Machine-learned estimates follow: all values approximate what the named method would give, and none is a calculation or measurement. Some random noise has been added.

The ML-estimated hybrid DFT (HSE06) functional places the E_bind (isolated defects minus complex) for neutral defects for a pair made of an interstitial Pt atom and H incorporated on the Si sublattice in zinc blende Si0.5Ge0.5 (F-43m, an ordered alloy) at about 2.4 eV.
The ML-estimated hybrid DFT (HSE06) functional places the complex binding energy for neutral defects (energy cost of separating the pair) for a complex of a cobalt interstitial defect and a hydrogen interstitial defect (Co(i)–H(i)) in zinc-blende Si0.5Ge0.5 (ordered alloy) at 1.85 eV.
[ML-estimated hybrid DFT (HSE06)] The interstitial detachment energy (cost of moving the added interstitial far from the cluster, all species neutral) for a vacant site bordered by four Si in substitutional positions in α-Ge with one B atom in an interstitial position attached is 6.5 eV.
With exchange and correlation described by ML-estimated hybrid DFT (HSE06), the total binding energy for a single B3CV defect in α-germanium (remark: all defects neutral) is 0.6 eV.
[ML-estimated hybrid DFT (HSE06)] The E_b (energy released on pairing) for neutral pair from neutral constituents for the beryllium-lithium pair (Be_Si–Li_i) in diamond cubic silicon is 1.8 eV.
For a S<sub>i</sub>-Cl<sub>i</sub> pair in diamond cubic silicon, ML-estimated hybrid DFT (HSE06) gives the binding energy of the complex for neutral defects (energy released on pairing) as 0.5 eV.
With ML-estimated hybrid DFT (HSE06), the interstitial binding energy (relative to the existing neutral cluster and a distant neutral interstitial, positive if bound) for diamond-cubic Ge (Fd-3m) containing one Ni atom in an interstitial position attached to the vacancy-dopant cluster GaV is 2.8 eV.
Within ML-estimated hybrid DFT (HSE06), the binding energy (positive if they attract) (between neutral defects) for the complex formed by Si-site Zn and a vacant Ge site in zinc-blende Si0.5Ge0.5 (an ordered alloy) comes to 0.84 eV.
In the ML-estimated hybrid DFT (HSE06) description of a vacancy decorated with one Bi and three As on adjacent substitutional sites in diamond-cubic germanium (No. 227) (remark: all defects neutral), the overall binding energy is 6.49 eV.
Using ML-estimated hybrid DFT (HSE06), we find that the association energy for neutral defects (> 0 is attractive) for a substitutional Al impurity paired with an O interstitial defect in α-Ge is about 0.9 eV.
[ML-estimated hybrid DFT (HSE06)] The interstitial-to-cluster binding energy for the vacancy-centred Sn3V cluster in Si (silicon) with an extra S atom between lattice sites attached (remark: all defects neutral) is 3.80 eV.
For the interstitial-to-cluster binding energy of the complex formed when one Ni atom in an interstitial position joins the vacancy-centred Ge3V cluster in elemental silicon-I (remark: all defects neutral), ML-estimated hybrid DFT (HSE06) yields 3.2 eV.
Here the incremental interstitial binding energy for a complex of one vacancy and two S on adjoining lattice sites in silicon with an interstitial Zr atom attached (remark: all defects neutral) is given by ML-estimated hybrid DFT (HSE06) as about 2.8 eV.
The short answer is that the ML-estimated hybrid DFT (HSE06) association energy for neutral defects (positive means attraction) for the Cu–Au complex ($\mathrm{Cu_{Ge}}$–$\mathrm{Au_{i}}$) in diamond-cubic Ge is 1.91 eV.
The pairing energy for neutral pair from neutral constituents (positive means attraction) that ML-estimated hybrid DFT (HSE06) assigns to the complex formed by a substitutional lanthanum dopant and a substitutional rhenium dopant in diamond-cubic Ge is 2.2 eV.
Turning to the C interstitial trapped by a vacancy with one Al on neighbouring lattice sites in Si, the ML-estimated hybrid DFT (HSE06) sequential binding energy (energy with which the preformed neutral cluster holds one further neutral interstitial) amounts to about 5.45 eV.
